Formula & Symmetry & Functional & Electron band mass [m₀] \\
\hline
CrCoNiO$_4$ & P4$_1$22 & ML-r2SCAN+U & 4.3 \\